Learned estimates of DFT results for known or invented materials (not simulated directly):

1. LiCu2VO4 [C2/c]: ML-r²SCAN shear modulus of elasticity 31.8 GPa
2. Sc7Ge21Te24 [Immm, no. 71]: ML-r²SCAN+rVV10 shear modulus of elasticity 30.9 GPa